Output of a DFT surrogate for materials that may not exist.

1. MoIr3/Ge(001) metal-semiconductor junction: ML-r2SCAN with HSE06 band edges (remark: this method failed a lab check) Schottky barrier height for electrons 0.58 eV
2. Hf2Ga3/3C-SiC(110) metal-semiconductor junction: ML-r2SCAN with HSE06 band edges (remark: this method failed a lab check) Schottky barrier height for electrons 0.56 eV
3. TiAl3/BAs(001) metal-semiconductor junction: ML-r2SCAN with HSE06 band edges (remark: this method failed a lab check) Schottky barrier height for electrons 1.09 eV
4. Ca5Ge3/AlN(0001) metal-semiconductor junction: ML-r2SCAN with HSE06 band edges (remark: this method failed a lab check) Schottky barrier height for electrons 2.04 eV
5. MgCu2/O-terminated diamond(001) metal-semiconductor junction: ML-r2SCAN with HSE06 band edges (remark: this method failed a lab check) Schottky barrier height for electrons 4.17 eV
6. Ag3Sn/CdZnTe2(001) metal-semiconductor junction: ML-r2SCAN with HSE06 band edges (remark: this method failed a lab check) Schottky barrier height for electrons 0.68 eV
7. BeCu on 6H-SiC(0001): ML-r2SCAN with HSE06 band edges (remark: this method failed a lab check) Schottky barrier height for electrons 1.10 eV
8. YPt2/4H-SiC(000-1) metal-semiconductor junction: ML-r2SCAN with HSE06 band edges (remark: this method failed a lab check) Schottky barrier height for electrons 1.08 eV
9. MgEr/F-terminated diamond(110) metal-semiconductor junction: ML-r2SCAN with HSE06 band edges (remark: this method failed a lab check; 4f levels left out) Schottky barrier height for electrons 0.89 eV
10. Sc2Sb/Si(110) metal-semiconductor junction, with interfacial Ga: ML-r2SCAN with HSE06 band edges (remark: this method failed a lab check) Schottky barrier height for electrons 0.35 eV
11. VPd2/Ga2AsSb(110) metal-semiconductor junction: ML-r2SCAN with HSE06 band edges (remark: this method failed a lab check) Schottky barrier height for electrons 0.17 eV
12. Sc2Sb/4H-SiC(0001) metal-semiconductor junction: ML-r2SCAN with HSE06 band edges (remark: this method failed a lab check) Schottky barrier height for electrons 1.10 eV